All values below are estimates from a machine-learned model of what the named method would give, not calculations or measurements. Some random noise has been added.

Estimated total neutral-cluster binding energy for a cluster of one N and three As substituted next to a vacancy in Ge (Fd-3m) (estimated HSE06): 6.3 eV.
The estimated HSE06 interstitial trapping energy (energy before capture minus energy after, neutral charge states throughout) for silicon containing an interstitial Al atom attached to a dopant-vacancy complex of composition Ga3V is 3.4 eV.
Property: relaxed separation work; system: the interface between Bi(0001) and W-ended CuAl2-type W2B(001) containing S at a dose of 7.3e14 cm^-2 (remark: not checked against measurements); estimated r2SCAN value: about 0.2 J/m².
In the case of Nb on a host lattice site as a nearest neighbour of the Ti-on-Si substitution in Si (Fd-3m), the pair binding energy (energy of the isolated neutral defects minus that of the neutral pair) from estimated HSE06 is 2.26 eV.
Checked the estimated HSE06 interstitial trapping energy for germanium containing an extra Cr atom between lattice sites attached to a vacancy with three Mg on neighbouring lattice sites (remark: all defects neutral) and got 2.6 eV.
If you need the interface segregation energy for the Ga_Ge substitutional defect at the interface of Ge(110) with an overlayer of GdSi (remark: an idealized interface), estimated r2SCAN gives about -0.25 eV.
Next is an interstitial Fe atom with an interstitial B atom as its nearest neighbour in zinc-blende BAs, where estimated HSE06 puts the pair binding strength (energy by which the neutral pair lies below its separate neutral constituents) at about 1.0 eV.
Estimated r2SCAN | the Pd interstitial where Ni3B meets Si(110) (remark: an idealized interface) | dopant segregation energy | -1.4 eV
Checked the estimated r2SCAN segregation energy (energy change on moving the dopant from inside the semiconductor to its most stable interface site) for the Al_Ge substitutional defect at the Ti2N/Ge(111) interface (remark: an idealized interface) and got -0.3 eV.
If you need the work of separation (relaxed, with the impurity staying on whichever surface gives the lower energy) for the Rh(111)/LaAlO3(10-10) (rhombohedral perovskite structure) junction incorporating an amount of O equivalent to 0.25 ML (remark: not checked against measurements), estimated r2SCAN gives about 0.86 J/m².
Within estimated HSE06, the binding energy (separated minus paired, all defects neutral) for a pair of adjacent defects in Si2N2O (Cmc21) comprising one C atom in place of a host O atom and Mo substituting for Si comes to 3.68 eV.
For reference, the estimated r2SCAN segregation energy per dopant atom for a single Zn atom replacing Si at the interface of SiGe3(001) with an overlayer of amorphous ZrO1.71N0.19 (remark: an idealized interface; a learned potential made the glass) is -1.1 eV.
The table lists the estimated HSE06 binding energy (energy released when two neutral defects form a neutral pair) for a complex of a single Pd atom replacing Ge and H on the Ge sublattice at nearest-neighbour separation in germanium as 1.00 eV.
